Learned estimates of DFT results (not calculations):

compound; functional; remark; result
amorphous As32Ga4Sb54Se10; ML-HSE06; a learned potential made the glass; predicted bandgap energy with band tails omitted 1.31 eV
glassy Ge21.5Ti10.3La6.5O38.2N23.4; ML-r2SCAN; a learned potential made the glass; predicted band gap (tail states included) 2.36 eV
amorphous As oxynitride with 37% N; ML-HSE06; a learned potential made the glass; predicted band gap (tail states included) 3.14 eV
glassy germanium-silicon-antimony-tellurium-selenium (42 at.% Ge, 11 at.% Si, 13 at.% Sb, 10 at.% Te and 24 at.% Se); ML-HSE06; a learned potential made the glass; predicted bandgap energy with band tails omitted 1.48 eV
glassy Si31.6Mg3Y2.6O48.4N14.5; ML-r2SCAN; a learned potential made the glass; predicted band gap (tail states included) 3.72 eV
glassy gallium-germanium-antimony-selenium (14 at.% Ga, 11 at.% Ge, 11 at.% Sb and 64 at.% Se); ML-HSE06; a learned potential made the glass; predicted bandgap energy with band tails omitted 2.18 eV
glassy Si26.9Sc5.6Al4.9O48.8N13.8; ML-r2SCAN; a learned potential made the glass; predicted band gap (tail states included) 3.37 eV
glassy tin-antimony-selenium (10 at.% Sn, 35 at.% Sb and 55 at.% Se); ML-HSE06; a learned potential made the glass; predicted bandgap energy with band tails omitted 1.68 eV
glassy silicon-tellurium-selenium (25 at.% Si, 31 at.% Te and 44 at.% Se); ML-r2SCAN+D3; a learned potential made the glass; predicted bandgap energy with band tails omitted 1.63 eV
glassy La21Te15.7Y2.4Ti1.2O41.2N18.5; ML-HSE06; a learned potential made the glass; predicted band gap (tail states included) 3.12 eV
glassy Al26.6Si14.3O40.2N18.9; ML-HSE06; a learned potential made the glass; predicted band gap (tail states included) 4.27 eV
glassy silicon-tellurium-selenium (15 at.% Si, 7 at.% Te and 78 at.% Se); ML-r2SCAN+D3; a learned potential made the glass; predicted bandgap energy with band tails omitted 1.65 eV
glassy Si22.7Y8.2La4.6O64.5; ML-HSE06; a learned potential made the glass; predicted band gap (tail states included) 5.82 eV
glassy Al21.4Ca15.1Si5.5O58.1; ML-HSE06; a learned potential made the glass; predicted band gap (tail states included) 5.12 eV
amorphous S64Mg25Y11 oxynitride with 39% N; ML-r2SCAN; a learned potential made the glass; predicted band gap (tail states included) 3.14 eV
glassy antimony-tellurium-sulfur (14 at.% Sb, 29 at.% Te and 57 at.% S); ML-HSE06; a learned potential made the glass; predicted bandgap energy with band tails omitted 1.52 eV